Estimates from a network trained on simulations for materials that may not exist (not simulated directly):

ML-r2SCAN with HSE06 band edges predicts that a native barium interstitial in Mg3BaO4 (Pmmn, no. 59) (remark: further charges may be stable) has a transition level above valence band (+1/0) of 4.61 eV. ML-r2SCAN+rVV10 gives I4/mmm Ca4As2O(001) on Fm-3m TiN(100) (remark: this method failed a lab check) a work of separation of 0.83 J/m². ML-HSE06 predicts that lithium substituting for magnesium in MgHgSe2 (Pna2_1, no. 33) (remark: further charges may be stable) has a transition level above valence band (0/-1) of 0.23 eV. ML-r2SCAN+rVV10 with HSE06 band edges gives the P-6m2 InSe(0001)/F-43m CdTe(110) interface a valence offset (film less substrate) of -0.18 eV. ML-r²SCAN gives a (201)-oriented Al5O2NSe4 surface (C2/m, no. 12) a surface energy of 0.42 J/m². ML-r2SCAN+rVV10 predicts that hafnium tungsten oxynitride glass (W/(Hf+W) = 0.04, N/(N+O) = 0.07) (remark: a learned potential made the glass) has a Young's modulus of 148 GPa. ML-r2SCAN+rVV10 predicts that SnPbAt4 (P2/m, no. 10) has a shear modulus of 7.8 GPa. ML-r²SCAN predicts that CsZn2(BO3)I2 (R32) (remark: without LO-TO splitting) has a highest zone-center phonon of 1295 cm⁻¹. ML-HSE06 on a learned potential's paths gives Ag migration by the vacancy mechanism in AgScTe2O8 (I-4m2) (charge: 1, path: the easiest) a migration barrier of 1.41 eV. an ML model of the study of a defect (r2SCAN, against HSE06's band edges) predicts that the hydrogen interstitial in scheelite-type NbDyO4 (remark: further charges may be stable) has a defect's formation energy in mid-gap, under the growth that favours it of 0.96 eV. ML-r²SCAN gives Al3Pt12Mo (P4/mmm, no. 123) a plasma frequency of 2.96 eV. ML-r2SCAN and PBEsol+U predicts that RuCa2O4 (P4_122, no. 91) has an electronic permittivity of 6.59.